Surrogate-model predictions

amorphous As27Se64S9 by ML-r2SCAN with HSE06's shift (remark: a learned potential made the glass; this method failed a lab check) => estimated Tauc band gap 1.6 eV